ML-DD-RSH-CAM gives the point defect Va<sub>F</sub> in Bi<sub>2</sub>BaSi<sub>2</sub>O<sub>7</sub>F<sub>2</sub> (P-1) (remark: further charges may be stable) an acceptor ionization energy (−1/0) of 5.6 eV.